Estimated by a model fitted to DFT

When the As_Si-Co_i associate in zincblende SiGe (an ordered alloy) is calculated with estimated HSE06, the association energy (energy released on pairing) for As_Si (q = +1) + Co_i (q = 0) + e⁻ ⇌ (As_Si–Co_i) (q = 0) is 0.26 eV.

We ran ML-predicted HSE06 on the K_Sn-P_O associate in tetragonal SnO (remark: shallow levels aren't counted) and found that its acceptor ionization energy (0/-) is 0.45 eV.

When S interstitial migration in α-quartz SiO2 (q = +2) is calculated with ML-r²SCAN, the migration barrier is 1.02 eV.

When the Mg_Cu-Fe_i associate in Cu2O (Pn-3m, No. 224) is calculated with ML-predicted HSE06, the association energy (energy released on pairing) for Fermi energy at the conduction band edge is 0.54 eV.

We ran surrogate r²SCAN on diffusion of Mg-site Cu via Mg vacancies in rocksalt MgO (q = -3) and found that its migration barrier is 1.83 eV.

We ran estimated HSE06 on Cr interstitial migration in β-Ga2O3 (q = +4) and found that its migration barrier is 1.14 eV.

When Sc interstitial migration in bulk 2H-MoS2 (q = +1) is calculated with ML-r²SCAN, the migration barrier is 1.49 eV.

We ran ML-estimated HSE06 on the Ti_Zn-Co_i associate in wurtzite ZnO and found that its association energy (energy released on pairing) for Ti_Zn (q = +1) + Co_i (q = +1) ⇌ (Ti_Zn–Co_i) (q = +2) is -0.54 eV.

We ran ML-HSE06 on the B_Hf-Si_Hf associate in baddeleyite-type HfO2 (remark: shallow levels aren't counted) and found that its (3+/2+) thermodynamic transition level above the valence band edge is 0.09 eV.

We ran ML-predicted HSE06 on the Na_i-Na_i associate in cubic diamond (C) and found that its association energy (energy released on pairing) for Fermi energy at mid-gap is -0.9 eV.

We ran ML-predicted r²SCAN on Be migration by the interstitial mechanism in GeO2 (P42/mnm) (rutile, charge +2) and found that its migration barrier is 0.71 eV.

When the As_B-Li_i associate in BN (F-43m, No. 216) is calculated with estimated HSE06, the association energy (energy released on pairing) for Fermi energy at the valence band edge is -1.34 eV.

When the C_Zr-H_i associate in monoclinic ZrO2 (P2_1/c, No. 14) is calculated with surrogate HSE06 (remark: shallow levels aren't counted), the (3+/2+) thermodynamic transition level above the valence band edge is 0.35 eV.

We ran surrogate HSE06 on the Ga_Si-Co_i associate in 4H-SiC (remark: shallow levels aren't counted) and found that its acceptor ionization energy (0/-) is 3.02 eV.

When the P_N-Cu_i associate in wurtzite GaN is calculated with estimated HSE06 (remark: shallow levels aren't counted), the (+/-) thermodynamic transition level above the valence band edge is 3.06 eV.

When diffusion of Ga-site Ca via Ga vacancies in zincblende GaSb (q = +2) is calculated with surrogate r²SCAN, the migration barrier is 1.76 eV.

When the Si_O-O_i associate in ZnGaInO4 (P2/m, No. 10) (an ordered alloy) is calculated with estimated HSE06 (remark: shallow levels aren't counted), the (2+/0) thermodynamic transition level above the valence band edge is 2.35 eV.

We ran ML-predicted HSE06 on the Re_Ti-Mn_i associate in rutile (TiO2) and found that its association energy (energy released on pairing) for Re_Ti (q = +1) + Mn_i (q = +1) ⇌ (Re_Ti–Mn_i) (q = +2) is 0.4 eV.

When the Cr_i-N_i associate in sapphire (Al2O3) is calculated with ML-predicted HSE06, the association energy (energy released on pairing) for Cr_i (q = +3) + N_i (q = +2) ⇌ (Cr_i–N_i) (q = +5) is -1.65 eV.

We ran ML-estimated HSE06 on interstitial F complexed with interstitial vanadium in diamond-cubic Ge and found that its association energy (energy released on pairing) for F_i (q = -1) + vanadium_i (q = +2) ⇌ (F_i–vanadium_i) (q = +1) is 0.95 eV.

We ran ML-estimated r²SCAN on W interstitial migration in bixbyite Y2O3 (q = 0) and found that its migration barrier is 1.86 eV.

When the Be_i-Ni_i associate in diamond cubic Si is calculated with ML-HSE06, the association energy (energy released on pairing) for Be_i (q = +2) + Ni_i (q = 0) ⇌ (Be_i–Ni_i) (q = +2) is 0.14 eV.

We ran ML-predicted HSE06 on Ta on B's site next to Ti on B's site in cubic BAs (F-43m) (remark: shallow levels aren't counted) and found that its (3+/2+) thermodynamic transition level above the valence band edge is 0.16 eV.

When O interstitial migration in zincblende GaAs (q = 0) is calculated with ML-predicted r²SCAN, the migration barrier is 1.9 eV.